Neural-network predictions for materials that may not exist (not first-principles results)

| Compound | Symmetry | Case | Theory | Remark | Result |
|---|---|---|---|---|---|
| P4<sub>2</sub>/nmc ZrO<sub>2</sub>(100) on I-42d MgGeAs<sub>2</sub>(100) | - | - | ML-r2SCAN+rVV10 with HSE06 band edges | - | barrier height for holes going from ZrO<sub>2</sub> to MgGeAs<sub>2</sub> -3.90 eV |
| LiGeO2 | P21/m | - | ML-DFT (r2SCAN) | - | average lattice thermal conductivity κ<sub>L</sub> at 300 K without isotope scattering (Boltzmann transport equation, r2SCAN) 6.9 W/mK |
| Ba4Ga2O7 | P21/c | Ca on Ba's site | ML-r2SCAN with HSE06 band edges | further charges may be stable | trap level E<sub>t</sub> − E<sub>v</sub> (1-/0) 4.68 eV |
| monolayer HfSe2 on Re(0001) | - | - | ML-r2SCAN+rVV10 | - | work per unit area to rigidly separate the interface 1.24 J m⁻² |
| (011)-oriented CsRb<sub>2</sub>NpWO<sub>8</sub> surface | Immm | - | ML-DFT (PBEsol) | - | surface energy 0.26 J m⁻² |
| Bi<sub>3</sub>PO<sub>7</sub> | C222<sub>1</sub> | - | ML-DFT (r2SCAN) | - | shear elastic modulus 51 GPa |
| Mn6Al3FeGe4 | C2 | - | ML-DFT (r2SCAN) | - | K<sub>0</sub> 91 GPa |
| Ca<sub>4</sub>Al<sub>2</sub>SnN<sub>6</sub> (calcium aluminum tin nitride) | C2/m | - | ML-DFT (r2SCAN) | - | formation enthalpy -1.11 eV per atom |
| PtWO<sub>4</sub> (platinum tungsten oxide) | Pnna | - | ML-DFT (r2SCAN) | without LO-TO splitting | ω<sub>max</sub>(Γ) 903 cm^-1 |
| Cd2GaCuS7 | P321 | - | ML-DFT (r2SCAN) | - | electronic contribution to the dielectric constant from r2SCAN 7.05 |
| SrAg<sub>2</sub>ZnF<sub>6</sub> (strontium silver zinc fluoride) | P2<sub>1</sub>/c | - | ML-DFT (r2SCAN) | - | formation enthalpy -2.47 eV per atom |
| AlTi<sub>3</sub>N<sub>5</sub> (aluminum titanium nitride) | Pbam | (041) face | ML-DFT (r2SCAN) | - | surface energy 1.35 J m⁻² |
| PaNiO<sub>2</sub> (protactinium nickel oxide) | P4/nmm | - | ML-r2SCAN, quasi-harmonic to first order | - | mean linear thermal expansion coefficient at 300 K from r2SCAN 9.1 ppm/K |
| TlCeAgS<sub>3</sub> (thallium cerium silver sulfide) | P1 | - | ML-r2SCAN+rVV10 | - | K<sub>0</sub> 39.7 GPa |
| Ho<sub>4</sub>Zn<sub>5</sub>Ge<sub>6</sub> (holmium zinc germanide) | Cmc2<sub>1</sub> | - | ML-DFT (r2SCAN) | - | plasma frequency ω<sub>p</sub> 1.31 eV |
| Tb<sub>3</sub>AlC (terbium aluminum carbide) | Pm-3m | (100) face | ML-DFT (r2SCAN) | - | surface energy 1.16 J m⁻² |
| YMgRh2Si2 | P-3m1 | (01-12) surface | ML-DFT (r2SCAN) | - | surface energy 1.45 J m⁻² |
| CaLaAgS3 | Cmcm | interstitial S | ML-hybrid DFT (HSE06) | further charges may be stable | trap level E<sub>t</sub> − E<sub>v</sub> (0/1+) 0.42 eV |
| TaFeCo4 | C2/m | - | ML-DFT (r2SCAN) | - | plasma frequency ω<sub>p</sub> 3.98 eV |
| LaAl4Si3 | R-3m | neutral Si vacancy, Si-rich | ML-DFT (r2SCAN) | - | defect formation enthalpy ΔH<sub>f</sub> 1.29 eV |
| amorphous S<sub>39</sub>Si<sub>31</sub>Te<sub>17</sub>Sb<sub>13</sub> | - | - | an ML model of a learned potential | - | mass density 2.92 g cm⁻³ |
| K2ZnZrS4 | I-4 | - | ML-r2SCAN+rVV10 | - | formation enthalpy -1.46 eV per atom |
| Sr4RhO6 | R-3c | carriers: electrons | ML-HSE06 with spin-orbit coupling where it matters, over all directions | - | electron band mass 4.1 mₑ |
| amorphous In<sub>2</sub>O<sub>3</sub>-SnO<sub>2</sub>-ZnO (37.2 mol% SnO<sub>2</sub> and 24.8 mol% ZnO, balance In<sub>2</sub>O<sub>3</sub>) | - | - | ML-r2SCAN+rVV10 | a learned potential made the glass | mass density 6.65 g cm⁻³ |
| MnIn<sub>2</sub>Br<sub>4</sub> (manganese indium bromide) | C2/m | - | ML-hybrid DFT (HSE06) | - | predicted bandgap 2.69 eV |
| SnSb<sub>4</sub>Se<sub>7</sub> | P2<sub>1</sub>/m | V<sub>Sb</sub>, in the growth that favours it most | ML-r2SCAN+rVV10 with HSE06 band edges | further charges may be stable | formation energy for E<sub>F</sub> in the middle of the band gap 0.18 eV |
| amorphous SiO<sub>2</sub>-Sc<sub>2</sub>O<sub>3</sub>-Ta<sub>2</sub>O<sub>5</sub> (molar ratio 66.7:22:11.3) | - | - | ML-hybrid DFT (HSE06) | a learned potential made the glass | predicted band gap including tail states 5.29 eV |
| NaNbO<sub>3</sub>/NaNb<sub>x</sub>Sb<sub>1−x</sub>O<sub>3</sub> (x = 0.75) heterojunction grown on NaNbO<sub>3</sub>(001) | - | - | an ML model of a dielectric-dependent hybrid + SOC | this method failed a lab check | barrier height for holes going from NaNbO<sub>3</sub> to NaNb<sub>0.75</sub>Sb<sub>0.25</sub>O<sub>3</sub> 0.17 eV |
| Sc<sub>6</sub>Pd<sub>5</sub>Te (scandium palladium telluride) | C2/m | (131) face | ML-r2SCAN+rVV10 | - | surface energy 1.20 J m⁻² |
| Cr2C | Pbcn | - | ML-DFT (r2SCAN) | without LO-TO splitting | ω<sub>max</sub>(Γ) 713 cm^-1 |
| Im-3m Na(110)/I4<sub>1</sub>/a SrZnF<sub>4</sub>(112) stack | - | - | ML-r2SCAN+rVV10 | this method failed a lab check | ideal work of separation (W<sub>sep</sub>) 0.83 J m⁻² |
| GdB<sub>2</sub> in contact with GaSb(001) | - | - | ML-DFT (r2SCAN) | - | interface energy 0.38 J m⁻² |